Surrogate-model predictions

Within ML-predicted HSE06, the In-on-Ga substitution paired with an extra Ni atom between lattice sites at nearest-neighbour distance in zinc-blende GaAs (space group F-43m) is found to have a reaction energy gain for In_Ga(0) + Ni_i(+2) → In_Ga–Ni_i(+2) of 0 eV.
Within ML-estimated HSE06, a complex of barium substituting for indium and titanium replacing an indium atom in In0.5Ga0.5As, with In and Ga in alternate (001) planes (the real alloy is mostly random) is found to have a binding energy of the pair in charge state 0 of 0.44 eV.
Within surrogate HSE06, substitutional aluminum on the silicon sublattice next to interstitial nitrogen in silicon is found to have a binding energy of the 0 complex of 1.15 eV.
Within estimated HSE06, Sb on Ti's site next to interstitial N in anatase TiO2 (space group I41/amd) (remark: shallow levels aren't counted) is found to have a thermodynamic +4/+3 level above the valence band of 1.53 eV.
Within ML-predicted HSE06, tellurium replacing an oxygen atom paired with interstitial hydrogen in hexagonal La2O3 is found to have a complex binding energy, Te_O(+4) + H_i(+1) → Te_O–H_i(+5) of -0.12 eV.
Within surrogate r2SCAN, Re(Ga) diffusing via V(Ga), q = +1 in β-Ga2O3 is found to have a hopping barrier for long-range diffusion of 3.16 eV.
The Ge-on-W substitution as a nearest neighbour of the Cl-on-S substitution in 2H-WS2 (space group P63/mmc) was studied in ML-predicted HSE06, where its binding energy (positive if they attract) (Cl_S(+1) + Ge_W(-2) → Cl_S–Ge_W(-1)) equals 1.51 eV.
The As_Ga-Sc_Ga complex in zinc-blende GaSb was studied in ML-HSE06, where its binding energy (positive if they attract) (Fermi level at the valence band's top) equals 0.05 eV.
A complex of Be on the Hf site and an extra, interstitial O atom in m-HfO2 was studied in surrogate HSE06, where its defect-pair binding energy for Be_Hf(0) + O_i(+1) → Be_Hf–O_i(+1) equals 2.04 eV.
Within estimated HSE06, a H_i interstitial next to a Mn interstitial in hexagonal GaN is found to have a E_B (neutral) of 1.34 eV.
Ge interstitial, q = +2 in AlAs (zinc-blende) was studied in estimated r2SCAN, where its migration barrier equals 1.41 eV.
F on O's site next to a vacancy of Cu in Cu2O (space group Pn-3m) was studied in ML-predicted HSE06, where its binding energy (attraction positive) for F_O(0) + v_Cu(-1) → F_O–v_Cu(-1) equals 0.65 eV.